ML-r²SCAN predicts that MoRu2Al9 (No. 191) has a spectral width of the indefinite-permittivity range of 0.000 eV.

ML-r²SCAN gives GeMn3Co (No. 42) a spectral width of the indefinite-permittivity range of 0.000 eV.

ML-r²SCAN predicts that SrRu3B2 (I4/mmm) has a spectral width of the indefinite-permittivity range of 0.000 eV.

ML-r²SCAN predicts that ThPdPb (No. 189) has a spectral width of the indefinite-permittivity range of 0.000 eV.

ML-r²SCAN predicts that Sr4Zn3In (I4/mmm) has a spectral width of the indefinite-permittivity range of 0.000 eV.

ML-r²SCAN gives YLa2Zr3N6 (No. 12) a spectral width of the indefinite-permittivity range of 0.000 eV.

ML-r²SCAN predicts that Mg2RuZn3 (R-3m) has a spectral width of the indefinite-permittivity range of 0.000 eV.

ML-r²SCAN predicts that SrRu6Zn2 (No. 123) has a spectral width of the indefinite-permittivity range of 0.001 eV.

ML-r²SCAN predicts that La8FeCu2 (No. 12) has a spectral width of the indefinite-permittivity range of 0.000 eV.

ML-r²SCAN predicts that MnNi3Ge2 (No. 194) has a spectral width of the indefinite-permittivity range of 0.000 eV.

ML-r²SCAN predicts that Y9Mn7GaN5 (No. 160) has a spectral width of the indefinite-permittivity range of 0.000 eV.

ML-r²SCAN gives Al2Ni6Sb2IrRh (No. 166) a spectral width of the indefinite-permittivity range of 0.000 eV.